Output of a DFT surrogate for possibly hypothetical materials (not calculations)

Formula	Theory	Unrelaxed work of separation W$_{sep}$ [J m-2]
monolayer GaS/Ru (11$\bar{2}$0)	ML-r²SCAN+rVV10	1.7
monolayer SnS/Td-MoTe$_{2}$	ML-r²SCAN+rVV10	0.3
monolayer MoSi2N4 on CuZn(110)	ML-r²SCAN+rVV10	0.4
monolayer ZrS$_{2}$/HfTe$_{2}$	ML-r²SCAN+rVV10	0.2
monolayer phosphorene on Re(10-10)	ML-r²SCAN+rVV10	4.8
monolayer ZrNCl/HfN (100)	ML-r²SCAN+rVV10	1.5
monolayer GeSe/Rh (111)	ML-r²SCAN+rVV10	2.4
monolayer MoTe2 on Re(0001)	ML-r²SCAN+rVV10	1.4
monolayer h-BN/Mo (110)	ML-r²SCAN+rVV10	1.3
monolayer BiOCl on NiSi2(111)	ML-r²SCAN+rVV10	0.3
monolayer InSe/VS$_{2}$	ML-r²SCAN+rVV10	0.3
monolayer ZrS$_{2}$/Ni (111)	ML-r²SCAN+rVV10	1.6
monolayer GeSe/Pd (110)	ML-r²SCAN+rVV10	3.5
monolayer WSe2 on CuZn(110)	ML-r²SCAN+rVV10	0.6
monolayer phosphorene/Mo (110)	ML-r²SCAN+rVV10	4.8
monolayer α-In$_{2}$Se$_{3}$ (octahedral In down)/Ni (100)	ML-r²SCAN+rVV10	4.3
monolayer MoTe$_{2}$/TiSe$_{2}$	ML-r²SCAN+rVV10	0.3
monolayer PtTe$_{2}$/Ru (10$\bar{1}$0)	ML-r²SCAN+rVV10	2.3
monolayer WSe2 on ZrSiS	ML-r²SCAN+rVV10	0.3
monolayer Sb$_{2}$Te$_{3}$/Ag (100)	ML-r²SCAN+rVV10	0.9
monolayer WSSe (S side down) on VN(100)	ML-r²SCAN+rVV10	0.6
monolayer GaTe/NiAl (110)	ML-r²SCAN+rVV10	0.5
monolayer GaS/Re (0001)	ML-r²SCAN+rVV10	1.1
monolayer PbI$_{2}$/RuO$_{2}$ (110)	ML-r²SCAN+rVV10	0.3
monolayer MoS$_{2}$/As (0001)	ML-r²SCAN+rVV10	0.3
monolayer Bi$_{2}$Te$_{3}$/ZrTe$_{2}$	ML-r²SCAN+rVV10	0.3
monolayer PbI$_{2}$/W (100)	ML-r²SCAN+rVV10	2.6
monolayer WSi2N4 on 1T-TaSe2	ML-r²SCAN+rVV10	0.3
monolayer MoSe$_{2}$/Pd (110)	ML-r²SCAN+rVV10	1.5
monolayer SnSe/PtTe	ML-r²SCAN+rVV10	0.4
monolayer arsenene on Ni(111)	ML-r²SCAN+rVV10	1.7
monolayer GaTe on In(101)	ML-r²SCAN+rVV10	0.3